At the ML-DFT (r2SCAN) level, MnFe2TiO6 in R-3 (temperature: 300) shows an isotopically pure average lattice thermal conductivity at room temperature (r2SCAN, BTE) of 7.4 W/m-K. According to ML-r²SCAN+rVV10, amorphous magnesium gallium oxide (Mg0.69Ga0.31O1.155) (remark: a learned potential made the glass) has a tensile modulus of 119 GPa. At the ML-DFT (r2SCAN) level, Cr2NiPt in P63/mcm shows an αV/3 at room temperature of 11.3 ppm/°C. According to ML-r²SCAN+rVV10, Ag at infinite dilution in Sb in R-3m has a solution energy E_sol (elemental solute reference) of 0.87 eV.